Machine-learning estimates, not calculations

Compound & Theory & Remark & Work of separation [J/m2] \\
\hline
rhombohedral B$_{6}$As(10$\bar{1}$1)/monoclinic HgCdO$_{2}$(11$\bar{1}$) junction & ML-r2SCAN+rVV10 & - & 2.3 \\
cubic RuAl(110)/rhombohedral Ga$_{3}$PO$_{7}$(11$\bar{2}$0) junction & ML-r2SCAN+rVV10 & this method failed a lab check: work of separation & 2.4 \\
face-centered cubic Pd(100)/ReO3-type ScF$_{3}$(110) junction & ML-r2SCAN+rVV10 & this method failed a lab check: work of separation & 0.5 \\
B2 NdZn(110)/orthorhombic Ba$_{2}$ZnSb$_{2}$(110) junction & ML-r2SCAN+rVV10 & this method failed a lab check: work of separation & 0.9 \\
hexagonal SrPd$_{5}$(10$\bar{1}$0)/trigonal Nd$_{2}$O$_{2}$S(0001) junction & ML-r2SCAN+rVV10 & this method failed a lab check: work of separation & 1.4 \\
orthorhombic Ba$_{2}$ZnSb$_{2}$(011)/rhombohedral LaAlO$_{3}$(10$\bar{1}$4) junction & ML-r2SCAN+rVV10 & - & 1.1 \\
tetragonal MoO$_{2}$(001)/cubic YIr$_{2}$(100) junction & ML-r2SCAN+rVV10 & - & 2.3 \\
Al$_{3}$Sc(111) deposited on caesium chloride-type RuSi(110) & ML-r2SCAN+rVV10 & this method has passed no lab check, and failed one on pairs that react & 3 \\